Crystal  Space group  Functional  Direct absorption onset at α = 1 μm⁻¹ [eV]
C32H28P10O4S2  P-1  ML-r2SCAN+rVV10 shifted to the HSE06 gap  3.3
monoclinic C2H8Co3O10Se2  P2_1/c, monoclinic  ML-r2SCAN+rVV10 shifted to the HSE06 gap  4.4